{"formula": "TlInSiS4", "sg": "Pnma", "xc": "ML-r²SCAN+rVV10", "remark": "without LO-TO splitting", "ω_max(Γ) [cm⁻¹]": 566}
{"formula": "LaAu2", "sg": "I4/mmm", "xc": "ML-r²SCAN", "remark": "without LO-TO splitting", "ω_max(Γ) [cm⁻¹]": 127}
{"formula": "triclinic Mg₄OF₆", "sg": "P1", "xc": "ML-r²SCAN", "remark": "without LO-TO splitting", "ω_max(Γ) [cm⁻¹]": 628}
{"formula": "orthorhombic PbTaVO₆", "sg": "Pca2₁", "xc": "ML-r²SCAN", "remark": "without LO-TO splitting", "ω_max(Γ) [cm⁻¹]": 937}
{"formula": "YErS3", "sg": "P4/mmm", "xc": "ML-r²SCAN", "remark": "without LO-TO splitting", "ω_max(Γ) [cm⁻¹]": 339}
{"formula": "cubic LiBaInMoO₆", "sg": "F4̄3m", "xc": "ML-r²SCAN", "remark": "without LO-TO splitting", "ω_max(Γ) [cm⁻¹]": 818}
{"formula": "rhombohedral NaErSe₂", "sg": "R3̄m", "xc": "ML-r²SCAN+rVV10", "remark": "without LO-TO splitting", "ω_max(Γ) [cm⁻¹]": 197}
{"formula": "hexagonal NaMgAsO₄", "sg": "P6₃", "xc": "ML-r²SCANh", "remark": "without LO-TO splitting", "ω_max(Γ) [cm⁻¹]": 933}
{"formula": "monoclinic Ba₂Fe₂Pd₄O₁₃", "sg": "C2/m", "xc": "ML-r²SCAN+U", "remark": "without LO-TO splitting", "ω_max(Γ) [cm⁻¹]": 640}
{"formula": "LiVO2", "sg": "C2/m", "xc": "ML-r²SCAN+U", "remark": "without LO-TO splitting", "ω_max(Γ) [cm⁻¹]": 606}
{"formula": "monoclinic TlCu₃Si₂Ni₃O₁₈", "sg": "C2/m", "xc": "ML-r²SCAN+U", "remark": "without LO-TO splitting", "ω_max(Γ) [cm⁻¹]": 1092}
{"formula": "orthorhombic CsMnN₃·2H₂O", "sg": "Pcca", "xc": "ML-r²SCAN+U", "remark": "without LO-TO splitting", "ω_max(Γ) [cm⁻¹]": 3775}
{"formula": "monoclinic NaIrF₆", "sg": "P2", "xc": "ML-r²SCAN", "remark": "without LO-TO splitting", "ω_max(Γ) [cm⁻¹]": 675}
{"formula": "trigonal Ti₄NbAu₃", "sg": "P3₂", "xc": "ML-r²SCAN", "remark": "without LO-TO splitting", "ω_max(Γ) [cm⁻¹]": 273}
{"formula": "Ti4NbSiO10", "sg": "P21", "xc": "ML-r²SCAN+U", "remark": "without LO-TO splitting", "ω_max(Γ) [cm⁻¹]": 861}
{"formula": "tetragonal Bi₃Te₄", "sg": "I4₁/acd", "xc": "ML-r²SCAN", "remark": "without LO-TO splitting", "ω_max(Γ) [cm⁻¹]": 135}
{"formula": "Cu6SnWS8", "sg": "F-43m", "xc": "ML-r²SCAN", "remark": "without LO-TO splitting", "ω_max(Γ) [cm⁻¹]": 430}
{"formula": "Ni5O8", "sg": "R-3m", "xc": "ML-r²SCAN+U", "remark": "without LO-TO splitting", "ω_max(Γ) [cm⁻¹]": 660}
{"formula": "AuGe3P2", "sg": "P1", "xc": "ML-r²SCAN", "remark": "without LO-TO splitting", "ω_max(Γ) [cm⁻¹]": 390}
{"formula": "Sr2CaTi6Cu3O18", "sg": "C2/c", "xc": "ML-r²SCAN+U", "remark": "without LO-TO splitting", "ω_max(Γ) [cm⁻¹]": 804}
{"formula": "monoclinic Tl₂Ni₂(SO₄)₃", "sg": "P2₁/m", "xc": "ML-r²SCAN+U", "remark": "without LO-TO splitting", "ω_max(Γ) [cm⁻¹]": 1230}
{"formula": "La8Te10SeS", "sg": "Pna21", "xc": "ML-r²SCAN+rVV10", "remark": "without LO-TO splitting", "ω_max(Γ) [cm⁻¹]": 220}
{"formula": "ScAlCl6", "sg": "R-3", "xc": "ML-r²SCAN", "remark": "without LO-TO splitting", "ω_max(Γ) [cm⁻¹]": 402}
{"formula": "Mn3Cu3P2S8", "sg": "Pc", "xc": "ML-r²SCAN", "remark": "without LO-TO splitting", "ω_max(Γ) [cm⁻¹]": 501}